Estimated by a model fitted to DFT

Pm-3m Pd3Sn(100) on Fm-3m Co2FeSi(110) by ML-estimated r2SCAN+rVV10 -> ideal work of separation 3.71 J m-2
hexagonal YCu5(10-10) deposited on hexagonal TaB2(10-11) by ML-estimated r2SCAN+rVV10 -> ideal work of separation 2.81 J m-2
rhombohedral RbTmS2(0001) deposited on orthorhombic Sr2PdO3(001) by ML-estimated r2SCAN+rVV10 -> ideal work of separation 0.31 J m-2
P63/mcm Zr5Ge3(10-10) on Immm Sr2PdO3(001) by ML-estimated r2SCAN+rVV10 (remark: this method failed a lab check: work of separation) -> ideal work of separation 2.35 J m-2
monoclinic Co2Al9(001) deposited on cubic TiW(100) [bcc (100)] by ML-estimated r2SCAN+rVV10 -> ideal work of separation 4.37 J m-2
Cmcm ZrSi2(010) on Pm-3m CoAl(110) by ML-estimated r2SCAN+rVV10 -> ideal work of separation 3.94 J m-2
Fm-3m ScS(100) on R-3c Ga2O3(01-12) by ML-estimated r2SCAN+rVV10 (remark: this method failed a lab check: work of separation) -> ideal work of separation 1.85 J m-2
tetragonal Nb21S8(100) deposited on hexagonal Tl(10-10) by ML-estimated r2SCAN+rVV10 -> ideal work of separation 1.69 J m-2
cubic Ge(100) deposited on hexagonal TlInS2(0001) by ML-estimated r2SCAN+rVV10 -> ideal work of separation 0.61 J m-2
R3m InSe(0001) on I4/mmm Sr2ZnN2(110) by ML-estimated r2SCAN+rVV10 -> ideal work of separation 0.37 J m-2
F-43m DyNiSb(100) on F-43m ZrCoBi(100) by ML-estimated r2SCAN+rVV10 -> ideal work of separation 3.05 J m-2
hexagonal Mg(10-10) deposited on tetragonal WO3(001) by ML-estimated r2SCAN+rVV10 (remark: this method failed a lab check: work of separation) -> ideal work of separation 2.05 J m-2
tetragonal Pd4S(110) deposited on cubic Rh(100) by ML-estimated r2SCAN+rVV10 -> ideal work of separation 3.74 J m-2
P42/mnm CrO2(100) on Pm-3m Sr3BiN(110) by ML-estimated r2SCAN+rVV10 (remark: this method failed a lab check: work of separation) -> ideal work of separation 1.99 J m-2
tetragonal Nb3B2(111) deposited on orthorhombic BaZnF4(010) by ML-estimated r2SCAN+rVV10 (remark: this method failed a lab check: work of separation) -> ideal work of separation 0.87 J m-2
tetragonal Ga2AsP(100) [zincblende (110)] deposited on orthorhombic Sr3Sn2O7(100) by ML-estimated r2SCAN+rVV10 -> ideal work of separation 0.6 J m-2